Properties predicted by machine learning.

With ML-r²SCAN, we obtain for the (1-10) SrLaNb2O3N3 surface (space group #1) a surface energy per unit area of 1.4 J/m².
Calculations on a film of rhombohedral BaSiF6 (11-20) on cubic ScAuSn (110) with ML-r2SCAN+rVV10 (remark: this method failed a lab check) yield an interfacial work of separation of 0.6 J/m².
With ML-r2SCAN+U, we obtain for a neutral Mg vacancy (VMg) in magnesium zinc platinum oxide (Mg14ZnPtO16) (space group #47) (magnesium-rich environment) a ΔE_f of 3.7 eV.
Calculations on a neutral Te vacancy (VTe) in cesium tantalum telluride (Cs4Ta3Te10) (space group #139) (tellurium-rich environment) with ML-r²SCAN yield a ΔE_f of 0.8 eV.
With ML-r2SCAN+rVV10, we obtain for the (001) surface of CdHfO2(OH)2 (space group Pm) a surface energy per unit area of 0.7 J/m².
Calculations on francium rubidium hydride (FrRb2H3) (space group #164) with ML-r2SCAN+rVV10 yield an effective mass (holes) of 0.8 mₑ.
With ML-HSE06+SOC, we obtain for the AlxGa1−xSb (x = 0.125)–In0.4375Al0.5625As0.3125Sb0.6875 heterointerface on a (001) GaSb substrate (remark: this method failed a lab check) a CBM of In0.4375Al0.5625As0.3125Sb0.6875 relative to Al0.125Ga0.875Sb of 0.1 eV.
Calculations on the (114) surface of Ba2CdIn2O6 (space group I4/mmm) (from the bulk band edges) with ML-HSE06 yield an ionisation energy of 4.8 eV.
Calculations on ThP4O12 (space group #2) with ML-r²SCAN yield an electron band mass of 25 mₑ.
With ML-r²SCAN, we obtain for Zn2SnO4 (space group C2/c) a formation energy per atom of -1.7 eV/atom.
Calculations on Y2Ru5InAl2 (space group Imm2) with ML-r²SCAN yield a formation energy per atom of -0.4 eV/atom.
Calculations on a solid solution of oxygen in copper at a temperature of 750 K with ML-r²SCAN yield a grain boundary segregation free energy of -0.8 eV.